Crystal; Space group; Theory; Remark; Maximum zone-center phonon frequency (no LO-TO splitting) [cm-1]
YRhWO6; C2/m; ML-r2SCAN+U; without LO-TO splitting; 838